formula & space group & case & theory & γ$_{surf}$ [J/m^2] \\
\hline
(20-1) Hf$_2$O(AsO$_4$)$_2$ surface & C2/m & - & ML-r2SCAN meta-GGA & 0.70 \\
(10-10) SrY$_3$Ru surface & P6$_3$/mmc & - & ML-r2SCAN meta-GGA & 0.69 \\
Cu3CaOs4O12 & P4/mmm & (100) surface & ML-r2SCAN meta-GGA & 1.35 \\
(111) Rb$_2$SrSiO$_4$ surface & P2$_1$3 & - & ML-r2SCAN meta-GGA & 0.56 \\
(20-21) TiPdIn surface & P-62m & - & ML-r2SCAN meta-GGA & 1.41 \\
(11-1) Be$_8$Zn$_3$PdS$_{12}$ surface & P1 & - & ML-r2SCAN meta-GGA & 0.67 \\
Rb8ZrMo6O24 & C2/m & (201) surface & ML-r2SCAN meta-GGA & 0.23 \\
PbNd2Si2Se8 & C2/c & (100) surface & ML-r2SCAN meta-GGA & 0.26 \\
(0001) Ti$_2$Mo$_3$N$_6$ surface & P6$_3$/mcm & - & ML-r2SCAN meta-GGA & 1.97 \\
(31-1) Sc$_5$BeN$_6$ surface & C2/m & - & ML-r2SCAN meta-GGA & 1.21 \\
(110) Pd$_7$Zn surface & Fm-3m & - & ML-r2SCAN meta-GGA & 1.72 \\
Sr2CuOsAs2 & P-6m2 & (11-24) surface & ML-r2SCAN meta-GGA & 0.83 \\